Estimates, from a fitted model

Columns: ML-estimated volume per atom [Å³]; ML-estimated modulus of compression [gigapascals]; ML-estimated melting point [kelvin]; ML-estimated hardness [GPa]; ML-estimated formation enthalpy [eV/atom]
Cl₁₂Cu₂Pd is 24.9 13.6 370 1.05 -0.42
C9H4ClN3S2 is 12.78 11.2 570 1.87 0.15
Rb₄Ru₂OF₁₀ is 17.04 27.5 860 2.41 -2.47
AlTl₃ is 26.2 37.2 560 0.414 0.05
Cu4P2S9 is 19.17 53 920 3.04 -0.32
LiEuSiS₄ is 21.5 43.0 1200 2.49 -1.51
Si3H4N3 [C2/c] is 11.55 34.0 770 5.1 -0.64
LaPdSeO is 18.77 88 1600 3.55 -2.16
HoIn₄ is 24.7 56 1000 1.06 -0.38
Al9Ge4Fe2HO24 is 9.93 187 1700 10.9 -2.73
Zr₃Cr₀.₉₄Sm₀.₀₆Se₉ is 23.4 43.1 1500 2.33 -1.24
BaSn₂Rh₂ [P4/nmm, #129] is 23.2 64 1600 3.82 -0.69
NaY(Se2O5)2 is 15.35 32.7 870 3.22 -1.59
EuSi₂Pt₂ is 17.69 137 1800 6.2 -1.02
C₂H₂Se₃N₄ is 15.17 13.0 420 1.45 0.35
AlSb₃Si is 26.7 49.9 850 3.56 -0.11